## Pd (100)/PtTe2 monolayer
ML-r2SCAN+rVV10 with HSE06 band edges results
remark: this method failed a lab check
Schottky barrier Φn: 1.01 eV

## MoSi2 (110)/MoSi2N4 monolayer
ML-r2SCAN+rVV10 with HSE06 band edges results
remark: this method failed a lab check
Schottky barrier Φn: 0.24 eV

## monolayer PdSe2 on TiN(100)
ML-r2SCAN+rVV10 with HSE06 band edges results
remark: this method failed a lab check
Schottky barrier Φn: 0.66 eV

## monolayer PdSe2 on TaSe2
ML-r2SCAN+rVV10 with HSE06 band edges results
remark: this method failed a lab check
Schottky barrier Φn: 1.67 eV

## HfTe2/BiOI monolayer
ML-r2SCAN+rVV10 with HSE06 band edges results
remark: this method failed a lab check
Schottky barrier Φn: 0.05 eV

## As (0001)/BiOI monolayer
ML-r2SCAN+rVV10 with HSE06 band edges results
remark: this method failed a lab check
Schottky barrier Φn: -0.18 eV

## Pd (100)/GaTe monolayer
ML-r2SCAN+rVV10 with HSE06 band edges results
remark: this method failed a lab check
Schottky barrier Φn: 0.98 eV

## monolayer InSe on RuAl(110)
ML-r2SCAN+rVV10 with HSE06 band edges results
remark: this method failed a lab check
Schottky barrier Φn: 0.84 eV

## VN (100)/Bi2Se3 monolayer
ML-r2SCAN+rVV10 with HSE06 band edges results
remark: this method failed a lab check
Schottky barrier Φn: -0.87 eV

## TaN (100)/WSe2 monolayer
ML-r2SCAN+rVV10 with HSE06 band edges results
remark: this method failed a lab check
Schottky barrier Φn: 0.44 eV

## NbN (100)/WSSe monolayer (S side down)
ML-r2SCAN+rVV10 with HSE06 band edges results
remark: this method failed a lab check
Schottky barrier Φn: 0.31 eV

## Re (10-10)/BiOI monolayer
ML-r2SCAN+rVV10 with HSE06 band edges results
remark: this method failed a lab check
Schottky barrier Φn: -0.52 eV